Surrogate-model predictions

R-3c Zr3O(11-23) on P-6m2 WC(11-20)
functional: ML-estimated r²SCAN+rVV10
work of separation: 4.63 J/m²

hexagonal ruthenium(101̄0)/orthorhombic scandium monosilicide (010)
functional: ML-estimated r²SCAN+rVV10
work of separation: 3.8 J/m²

tetragonal tin(110)/rhombohedral Ti₅Al₂C₃(0001)
functional: ML-estimated r²SCAN+rVV10
work of separation: 3.28 J/m²

tetragonal Ca₄As₂O(101)/cubic calcium fluoride (111)
functional: ML-estimated r²SCAN+rVV10
work of separation: 0.68 J/m²

cubic ThRh₃(100)/tetragonal tin(IV) fluoride (001)
functional: ML-estimated r²SCAN+rVV10
remark: this method failed a lab check: work of separation
work of separation: 1.29 J/m²

rhombohedral BiAlO₃(112̄0)/orthorhombic antimony trisulfide (100)
functional: ML-estimated r²SCAN+rVV10
work of separation: 0.61 J/m²

tetragonal NbRu(101)/tetragonal magnesium hydride (101)
functional: ML-estimated r²SCAN+rVV10
remark: this method failed a lab check: work of separation
work of separation: 2.51 J/m²

R32 Ni3Se2(01-12) on Pnnm CuSe2(101)
functional: ML-estimated r²SCAN+rVV10
work of separation: 0.74 J/m²

cubic terbium monotelluride (100)/tetragonal dihafnium silicide (101)
functional: ML-estimated r²SCAN+rVV10
work of separation: 1.61 J/m²

P-6m2 ZrTe(10-10) on Pm-3m SrTl(110)
functional: ML-estimated r²SCAN+rVV10
work of separation: 1.02 J/m²

cubic niobium-germanium(111)/tetragonal dinickel boride (110)
functional: ML-estimated r²SCAN+rVV10
work of separation: 5.28 J/m²

Pnma NiSi(001) on Cmc21 Si2N2O(110)
functional: ML-estimated r²SCAN+rVV10
remark: this method failed a lab check: work of separation
work of separation: 2.32 J/m²

trigonal platinum diselenide (0001)/cubic VTc(111)
functional: ML-estimated r²SCAN+rVV10
work of separation: 2.1 J/m²

cubic rhodium(111)/tetragonal ditungsten boride (001)
functional: ML-estimated r²SCAN+rVV10
work of separation: 6.14 J/m²

cubic strontium zirconate (110)/cubic lithium iodide (100)
functional: ML-estimated r²SCAN+rVV10
work of separation: 0.65 J/m²

cubic LuPd(110)/cubic zinc ferrite (110)
functional: ML-estimated r²SCAN+rVV10
remark: this method failed a lab check: work of separation
work of separation: 3 J/m²

tetragonal zinc thiogallate (100)/tetragonal zirconia(001)
functional: ML-estimated r²SCAN+rVV10
work of separation: 0.66 J/m²

tetragonal magnesium silicon arsenide (101)/tin selenide (010) [Cmcm]
functional: ML-estimated r²SCAN+rVV10
work of separation: 0.52 J/m²

hexagonal Nb₃Te₄(101̄0)/hexagonal boron nitride (0001)
functional: ML-estimated r²SCAN+rVV10
remark: this method failed a lab check: work of separation
work of separation: 0.45 J/m²

potassium(110) deposited on yttrium orthoaluminate (100) (orthorhombic perovskite type)
functional: ML-estimated r²SCAN+rVV10
remark: this method failed a lab check: a work of adhesion's change between two substrates
work of separation: 0.57 J/m²

CuPd(110) on RhSi(001) (FeSi structure)
functional: ML-estimated r²SCAN+rVV10
remark: this method has passed no lab check, and failed one on pairs that react
work of separation: 3.16 J/m²

cubic platinum(100)/tetragonal titanium trialuminide (112)
functional: ML-estimated r²SCAN+rVV10
work of separation: 5.33 J/m²

cubic nickel(111)/cubic silver oxide (110)
functional: ML-estimated r²SCAN+rVV10
remark: this method failed a lab check: work of separation
work of separation: 2.52 J/m²

Sc(0001) on Sr-ended SrVO3(001) (cubic perovskite structure)
functional: ML-estimated r²SCAN+rVV10
remark: this method has passed no lab check, and failed one on pairs that react
work of separation: 1.98 J/m²